# Approximate values from a learned model for known or invented materials

[ML-r2SCAN with hybrid band edges] a-Ta0.9Ga0.1O2.4/Si3Ge stack (remark: a learned potential made the glass; this method failed a lab check): conduction band offset (Ta0.9Ga0.1O2.4 minus Si3Ge) = 0.82 eV
[ML-r2SCAN+U] Be3Sn4Si3O12Se (P-43n): electron band mass = 0.96 m_e
[ML-r2SCAN] La6Co4IrRu7 (P3): predicted bandgap energy = 0.00 eV
[ML-PBEsol] ScTiNb4(10-13) surface (P-3m1): vacuum work function = 3.78 eV
[ML-r2SCAN+rVV10] amorphous 80Al2O3–20Ta2O5 (mol%) (remark: a learned potential made the glass): energy of formation ΔE_f = -3.17 eV atom⁻¹
[ML-r2SCAN+rVV10] FrLiZnSe2 (I-4m2): electron band mass = 0.211 m_e
[an ML model of a learned potential] amorphous Si0.46Sr0.39Sc0.15O0.987N0.365: dens. = 3.63 g/cc
[ML-r2SCAN+rVV10] InBr2Cl (C2), (120) surface, from the bulk band edges: ionization potential = 7.91 eV
[ML-r2SCAN] Zr (P63/mmc), dilute Ru solute: ΔH_sol (elemental solute reference) = 0.43 eV
[ML-r2SCAN+rVV10] LiPbBrCl2 (Cmcm): electron band mass = 0.64 m_e
[ML-HSE06 + SOC] InxGa1−xP (x = 0.625)/In0.0625Al0.125Ga0.8125P heterostructure, (001) orientation, at the in-plane lattice constant of GaAs (remark: this method failed a lab check): conduction band offset (In0.0625Al0.125Ga0.8125P relative to In0.625Ga0.375P) = 0.03 eV
[ML-HSE06 on a learned potential's paths] Li2Se (I4/mmm), Li migration by the vacancy mechanism, charge: 1, path: the easiest: migration energy barrier = 0.25 eV
[ML-r2SCAN+rVV10] amorphous As6Te69S25 (remark: a learned potential made the glass): modulus of elasticity in tension = 18.0 GPa
[ML-r2SCAN] Mg3Zn21B2Mo7N32 (Pmn21): direction-averaged coefficient of linear thermal expansion (CLTE) at 300 K = 5.4 ×10⁻⁶ K⁻¹
[ML-r2SCAN] WIr3 on SiGe(110): interfacial energy γ = 0.59 J/m2
[ML-r2SCAN] Al5LaGa6 (Immm): shear modulus G = 22.5 GPa